These calculated values have been blurred a little, so none is exact

monoclinic HfO2, interstitial O atom adjacent to one H atom in an interstitial position / approximate HSE06 / binding energy (positive if they attract) (H_i(+1) + O_i(-2) → H_i–O_i(-1)): 1.23 eV
SiC (space group P63mc), migration of interstitial lithium, 4H, charge +1 / approximate HSE06 / activation energy for migration (within the (0 0 1) plane): 1.69 eV
SnO2 (space group P42/mnm), H migration by the interstitial mechanism, rutile, charge +1 / approximate r2SCAN / migration energy (along [0 0 1]): 0.67 eV
InGaZnO4 (space group P2/m), tin at a gallium site next to interstitial hydrogen, an ordered alloy / approximate HSE06 / transition level above valence band (+2/0): 2.31 eV
silicon, Bi_Si-Ge_Si complex / approximate HSE06 / binding energy (positive if they attract) (Bi_Si(+1) + Ge_Si(0) → Bi_Si–Ge_Si(+1)): 0 eV
Al2O3, Li interstitial, q = +1, θ-phase / approximate HSE06 / diffusion barrier (along [0 1 0]): 0.66 eV
Cu (space group Fm-3m), vacancy-mediated Ag_Cu (V_Cu partner), fcc / approximate r2SCAN / kinetic barrier to long-range diffusion (in all three dimensions): 0.83 eV
beta-Ga2O3 (space group C2/m), Cl_O-Hf_Ga complex / approximate HSE06 (remark: the host may rearrange around Cl_O–Hf_Ga(0); at or just beyond a band edge in HSE06) / energy of the +2/0 transition above the valence band top: 5.05 eV
monoclinic ZrO2, C in place of one O atom next to F replacing an O atom / approximate HSE06 (remark: C_O–F_O(+7) may not be converged) / E(+7/+5) − E_VBM: 2.16 eV
bixbyite In2O3, Zn-on-In substitution and the Si-on-In substitution side by side / approximate HSE06 / position of the +1/0 level above the VBM: 1.17 eV
rhombohedral LaAlO3 (space group R-3c), complex of a N_O substitution and Sr at a La site / approximate HSE06 / -1/-2 thermodynamic level (from VBM): 2.42 eV
wurtzite GaN, Mn atom occupying a Ga site paired with a V_Ga vacancy / approximate HSE06 / defect-pair binding energy for Mn_Ga(+1) + v_Ga(0) → Mn_Ga–v_Ga(+1): 1.13 eV
tetragonal SrTiO3, Ag_i with charge +2, unpaired electrons: 1 / approximate r2SCAN / migration barrier (in all three dimensions): 1.61 eV
SiO2, As atom at an interstitial site carrying total charge +1, α-quartz, unpaired electrons: 2 / approximate HSE06 (remark: The lowest form's or the saddle's largest moves, in the smaller cell and then in HSE06, add up to over 0.8 Å, so HSE06's value is less sure) / diffusion barrier (along [0 0 1]): 0.12 eV
HfZrO4 (space group Pc), substitutional Ti on the Hf site paired with substitutional Ga on the Hf site at nearest-neighbour distance, an ordered alloy / approximate HSE06 / position of the -2/-3 level above the VBM: 5.22 eV
rock-salt MgO, sodium substituting for magnesium beside a Li_Mg substitution / approximate HSE06 / neutral-state association energy: 0.29 eV
fluorite CaF2, nearest-neighbor pair of interstitial hydrogen and lanthanum in place of one calcium atom / approximate HSE06 (remark: the host may rearrange around La_Ca–H_i(-1)) / 0/-1 charge-state transition energy above the VBM: 8.4 eV
hexagonal La2O3 (space group P-3m1), Sr_La-Zr_La complex / approximate HSE06 (remark: the host may rearrange around Sr_La–Zr_La(+1)) / transition level above valence band (+1/0): 0.34 eV
hafnon, HfSiO4, complex of a F_O substitution and substitutional Si on the Hf sublattice / approximate HSE06 / position of the +2/+1 level above the VBM: 0.43 eV
zinc-blende GaAs, Se on As's site next to a vacancy of As / approximate HSE06 (remark: Se_As–v_As can rearrange into a lower defect; v_As can rearrange into a lower defect) / pair binding energy at total charge +2: 0.35 eV
rutile GeO2, Al on Ge's site next to Si on Ge's site / approximate HSE06 / E(0/-1) − E_VBM: 0.32 eV
2H-WSe2 (space group P63/mmc), nearest-neighbour pair of a single N atom replacing Se and the V_Se defect / approximate HSE06 / binding energy (positive if they attract) (N_Se(0) + v_Se(0) → N_Se–v_Se(0)): 0.89 eV
zinc-blende SiGe, C atom occupying a Si site paired with substitutional Sb on the Si sublattice, an ordered alloy / approximate HSE06 (remark: C_Si–Sb_Si(+1) can rearrange into a lower defect; C_Si(0) can rearrange into a lower defect) / fixed-charge binding energy for C_Si(0) + Sb_Si(+1) → C_Si–Sb_Si(+1): -0.21 eV
Si2N2O (space group Cmc21), nearest-neighbour pair of B substituting for Si and N on the O sublattice / approximate HSE06 / transition level above valence band (0/-1): 1.35 eV
wurtzite ZnO, single Sn atom replacing Zn in the first coordination shell of a single Sn atom replacing Zn / approximate HSE06 (remark: Sn_Zn–Sn_Zn(+4) may not be converged) / binding energy (positive if they attract) (Fermi level at the valence band's top): -1.24 eV
2H-AlN, B on Al's site next to Y on Al's site / approximate HSE06 / binding energy associated with B_Al(0) + Y_Al(0) + e⁻ → B_Al–Y_Al(-1): 0.91 eV
bulk 2H-MoS2, first-neighbour pair formed by C on the S sublattice and a single O atom replacing S / approximate HSE06 (remark: C_S–O_S(-1) has its parts in two layers) / pair binding energy for a Fermi level at the conduction band's bottom: -0.06 eV
fcc Al, O on interstitial sites / approximate r2SCAN / activation energy for migration (in all three dimensions): 1.77 eV